Properties predicted by machine learning.

At the ML-r2SCAN level, the CoSi/c-BN(001) interface shows an interface energy of 4.41 J/m².

According to ML-r2SCAN, the Co/AlN(000-1) interface has an interface energy of 3.29 J/m².

According to ML-r2SCAN, the MgLa/AlAs(001) interface has an interface energy of -1.34 J/m².

At the ML-r2SCAN level, the CoAl/ZnSe(001) interface shows an interface energy of 1.22 J/m².

At the ML-r2SCAN level, the PtIn2/AlGaAs2(001) interface shows an interface energy of 0.97 J/m².

At the ML-r2SCAN level, HfSi on GaSb(001) shows an interface energy of 1.18 J/m².

According to ML-r2SCAN, the TaNi2/ZnSe(110) interface has an interface energy of 1.30 J/m².

According to ML-r2SCAN, Sc3In on GaAs(001) has an interface energy of -1.63 J/m².